None of the values below was calculated or measured; each is a machine-learned estimate of what the named method would yield. Some random noise has been added.

The ML-estimated HSE06 functional places the neutral-state binding energy for the nearest-neighbour configuration of a single Mn atom replacing Si and Sn occupying one Si site in HfSiO4 (I41/amd) at 1.00 eV.
The ML-estimated r2SCAN prediction for the segregation energy (energy change on moving the dopant from inside the semiconductor to its most stable interface site) of an extra N atom between lattice sites at the interface of Pd2Ge on Si(111) (remark: an idealized interface) is -1.2 eV.
For the pair binding energy for a complex of interstitial Ag and interstitial Ag at nearest-neighbour separation in germanium (remark: all defects neutral), the ML-estimated HSE06 value is 0.9 eV.
Evaluating the interface segregation energy (referenced to the dopant inside the semiconductor, negative if the best interface site attracts it) for HfIr3 on SiGe(110) with an interstitial Au atom at the interface (remark: an idealized interface) with ML-estimated r2SCAN gives -1.76 eV.
For the dopant segregation energy (best interface site relative to the semiconductor interior, negative if the interface is preferred) of interstitial H at the boundary between Ge(111) and a film of NiSi2 (remark: an idealized interface), ML-estimated r2SCAN yields about -1.23 eV.
ML-estimated HSE06 | Br at a site normally held by N adjacent to Mg occupying one Si site in Si3N4 | neutral complex binding energy | 6.8 eV
As for one Li atom in an interstitial position sitting between the HfN film and the Si(110) surface (remark: an idealized interface), the segregation energy (dopant energy at the best interface site minus that inside the semiconductor) with ML-estimated r2SCAN comes out at -1.0 eV.
Checked the ML-estimated HSE06 pair binding energy (energy of the isolated neutral defects minus that of the neutral pair) for C substituting for O and Ba occupying one Zr site in adjacent positions in the zircon, ZrSiO4 lattice and got 2.83 eV.
